# Values estimated by a neural network for materials that may not exist (not simulated directly)

1. Hf3Ti15Bi12P (hafnium titanium bismuth phosphide) in No. 1, (100) surface: an ML model of the study of adsorption in HSE06+D4 (starting from r2SCAN's structures) energy of adsorption of H2O from the D4-corrected HSE06 hybrid functional -1.1 eV
2. AlSb/In0.125Al0.625Ga0.25Sb, pseudomorphic on InAs(001): ML-HSE06 + SOC (remark: this method failed a lab check) electron barrier from the first layer into the second layer 0.0 eV
3. CaGa2(P2O7)2 in No. 2: ML-HSE06 hybrid DFT high-frequency dielectric constant 2.7
4. amorphous Sr65La19Ta16 oxide: ML-r2SCAN meta-GGA (remark: a learned potential made the glass) formation energy per atom (ΔEf) -3.0 eV/atom
5. BaNbSbO6 in No. 163, Vac_Nb center: ML-HSE06 hybrid DFT (remark: further charges may be stable) ε(0/-1) − Ev 2.3 eV
6. Sb(01-12)/ML WSSe (S side down) contact: ML-r2SCAN+rVV10 unrelaxed work of separation W_sep 0.3 J m-2
7. NaSrAu2Sb2 (sodium strontium gold antimonide) in No. 164: ML-r2SCAN meta-GGA modulus of rigidity 22 GPa
8. Ni3Nb7N20 (nickel niobium nitride) in No. 2, (001) surface: ML-r2SCAN meta-GGA work function 5.1 eV
9. Pb2PrInS5 (lead praseodymium indium sulfide) in No. 36: ML-r2SCAN+rVV10 (remark: 4f levels left out) predicted Eg 1.8 eV
10. Ce3AlZnB4S13 in No. 2: ML-HSE06 hybrid DFT predicted Eg 3.2 eV
11. TiTaC2 (titanium tantalum carbide) in No. 166, (20-25) surface: ML-r2SCAN+rVV10 surface energy per unit area 2.8 J m-2
12. SrZr6Zn2W3O24 in No. 4: ML-r2SCAN meta-GGA bulk modulus K 148 GPa
13. K2NaGaP2 (potassium sodium gallium phosphide) in No. 72, (010) surface, from the bulk band edges: ML-r2SCAN+rVV10 ionization energy 2.1 eV
14. InGaTeO6 in No. 150: ML-HSE06 hybrid DFT εs 11
15. Fd-3m Ti2C(110) on Fm-3m SrO(100): ML-r2SCAN+rVV10 with HSE06 band edges (remark: this method failed a lab check) Schottky barrier height for electrons 0.5 eV
16. Li2MnP4O12 in Pnma: ML-r2SCAN+U me* 0.6 m0
17. Sc2Ti3Si4 (scandium titanium silicide) in No. 14: ML-r2SCAN meta-GGA bulk modulus K 129 GPa
18. Ru4In5 in I4/mmm, (100) surface: ML-r2SCAN meta-GGA work function 4.1 eV
19. a-HfO2/crystalline NbMg interface, with 2 interfacial O atoms per nm²: ML-r2SCAN meta-GGA (remark: a learned potential made the glass; this method failed a lab check) eWF 3.5 eV
20. K2NaAlAs2 (potassium sodium aluminum arsenide) in No. 6, 300 K: ML-r2SCAN+rVV10 lattice thermal conductivity κl in the absence of isotopic disorder 1.7 W m⁻¹ K⁻¹
21. Pd(111)/Ca-ended orthorhombic perovskite-structured CaTiO3(010): ML-r2SCAN+rVV10 (remark: this method failed a lab check) work of separation 1.2 J m-2
22. Eu2B5O9(OH)·H2O in No. 1: ML-r2SCAN meta-GGA me* 0.6 m0
23. AgSi15C16 in No. 8: ML-GW (G0W0 from HSE06) predicted Eg 1.7 eV
24. Sr3Si2As4 in No. 15, Se_As center, growth conditions most conducive to defect formation: ML-r2SCAN+rVV10 with HSE06 band edges (remark: further charges may be stable) formation energy with the Fermi level at midgap 0.6 eV